Learned estimates of DFT results for real and hypothetical materials.

With ML-r2SCAN meta-GGA, we obtain for Sc3Rh4Al8 in Cmce, no. 64 a Debye temperature of 449 K. With ML-r2SCAN+rVV10, we obtain for InAlTe3 in Cc, no. 9 a Debye temperature of 179 K. Calculations on BaSnTeO6 in P312 with ML-r2SCAN+U yield a Debye temperature of 358 K. With ML-r2SCAN meta-GGA, we obtain for V2Co3Al2 in R-3m, no. 166 a Debye temperature of 546 K. Calculations on bismuth ruthenium oxide pyrochlore with ML-r2SCAN meta-GGA yield a Debye temperature of 454 K. With ML-r2SCAN+rVV10, we obtain for Cu2SbTe in R3m, no. 160 a Debye temperature of 197 K. Calculations on BeTi2(AsTe4)3 in R-3c, no. 167 with ML-r2SCAN+U yield a Debye temperature of 166 K. With ML-r2SCAN meta-GGA, we obtain for NiPd4Cu in P21/c, no. 14 a Debye temperature of 323 K.